Approximate values: calculated results with some random noise added.

The approximate r2SCAN+rVV10 number for the work of adhesion W_adh for rigid separation of monolayer BiOCl on RhTe2 is 0.0 J/m2.
If you need the work of adhesion W_ad for rigid separation for the interface between crystalline TiZrC2 and a-Al2O3, interfacial oxygen 4.5 nm⁻² (remark: a learned potential made the glass), approximate r2SCAN meta-GGA gives about 2.8 J/m2.
When CrSr on amorphous SiO2 (remark: a learned potential made the glass) is treated with approximate r2SCAN meta-GGA, the work of adhesion W_ad for rigid separation is about 2.82 J/m2.
Our approximate r2SCAN+rVV10 estimate of the work of adhesion W_adh for rigid separation for 1L-SnSe contacted by nickel(111) (remark: the sheet didn't stay whole) is 1.75 J/m2.
In approximate r2SCAN+rVV10, the work of adhesion W_adh for rigid separation associated with monolayer GeS on Cu(100) is 1.33 J/m2.
